Approximate values: calculated results with some random noise added.

Checked the approximate r2SCAN meta-GGA E(d = 3.74 Å) − E(nearest pair) for q = +3 (lowest found) for a boron–vacancy defect pair (B_Ga–V_N) in GaN and got about 1.48 eV.
With exchange and correlation described by approximate r2SCAN meta-GGA, the (+/-) charge transition level above the VBM for an arsenic-site vacancy in AlAs is about 0.72 eV.
In this work, the (6+/4+) charge transition level above the VBM for a carbon–titanium defect pair (C_O–Ti_Hf) in HfO2 (Pca21, No. 29) (remark: the host may rearrange around C_O–Ti_Hf(+6); C_O–Ti_Hf(+6) may not be converged; the host may rearrange around C_O–Ti_Hf(+4)) at the approximate HSE06 hybrid DFT level is about 2.23 eV.
Approximate PBE0 predicts the (+/0) charge transition level above the VBM for a hafnium–nitrogen defect pair (Hf_Y–N_O) in cubic Y2O3 to be about 2.43 eV.
Applied to the AlGaP (Al fraction 0.125)/Al0.75Ga0.25P0.6875Sb0.3125 heterojunction (substrate: AlAs0.25P0.75(001)), approximate HSE06 + SOC gives the barrier height for electrons going from the first layer to the second layer as -0.2 eV.
Approximate HSE06 hybrid DFT dopant segregation energy (interface minus Si bulk) for an interstitial fluorine impurity at the film-substrate interface of GaP on Si(001) (incorporated dose: 1.69x10^14 at/cm2): about -0.34 eV.
Note that the approximate HSE06 hybrid DFT shift in band alignment of Al0.25Ga0.75N with respect to GaN for Mn substituting for Al or Ga at the Al0.25Ga0.75N/GaN(0001) interface (incorporated dose: 2.85x10^14 at/cm2) is about 0.11 eV.
We consider the antimony impurity on silicon site 4 (atomic plane 1, surrounded by 2 Ti and 3 Ge) in sample 1 of the Si0.5Ge0.5/amorphous Ti0.62(Si,Ge)0.38 junction, for which the approximate r2SCAN (VASP, relaxed, spin orbit: False) ΦBn shift is -0.09 eV.
The value we adopt for the approximate HSE06 hybrid DFT E_bind (neutral defects, positive = bound) of an aluminum–yttrium defect pair (Al_Si–Y_Zr) in zircon (ZrSiO4) is 0.64 eV.
Entry for diffusion of the Cl_O-V_O complex in LiTaO3 (R3c, No. 161, rhombohedral, charge state +3) (remark: The guest and the vacancy have formal charges of one sign, so they may repel, and be kept together only by the definition): approximate HSE06 hybrid DFT max. ETS over solute jumps = about 0.21 eV.
We report the approximate r2SCAN (VASP, relaxed) energy change on segregation from the bulk for boron incorporated on the silicon site surrounded by 1 Ni, 2 Ge and 2 Si (plane 2, site 4) in sample 4 of Si0.5Ge0.5 contacted with amorphous Ni0.50(Si,Ge)0.50 as about 0.1 eV.
For Y on La's site next to a vacancy of La in hexagonal La2O3 (P-3m1) (remark: the host may rearrange around Y_La–v_La(-1)), approximate HSE06 hybrid DFT gives the metastable (-/2-) charge transition level below the CBM as about 3.18 eV.
In approximate HSE06 hybrid DFT, the E_mig for 3D diffusion associated with Br migration by the interstitial mechanism in MgO (Fm-3m, rock-salt, charge -1) is about 1.72 eV.
For a tungsten–vacancy defect pair (W_Hf–V_Hf) in HfZrO4 (Pc, No. 7, modeled as an ordered alloy) (remark: W_Hf–v_Hf(-4) may not be converged; W_Hf–v_Hf can rearrange into a lower defect; v_Hf can rearrange into a lower defect; a level of W_Hf–v_Hf may be missing), approximate HSE06 hybrid DFT gives the E_bind (W_Hf^× + V_Hf′′′′ → (W_Hf–V_Hf)′′′′, positive = bound) as about 0.4 eV.
Next is SrZrO3(110) [Pm-3m] on top of TaRuSb(110) [F-43m], where approximate r2SCAN+rVV10 with HSE06 band edges puts the barrier height for holes going from the film to the substrate at about -3.30 eV.
With approximate r2SCAN meta-GGA, the impurity-vacancy binding energy (positive for attraction) for diffusion of the Co_Ag-V_Ag complex in Ag is 0.03 eV.
The approximate HSE06 hybrid DFT value of the metastable (+/0) charge transition level below the CBM for a boron–fluorine defect pair (B_C–F_C) in 4H-SiC (P63mc, No. 186) is 1.9 eV.
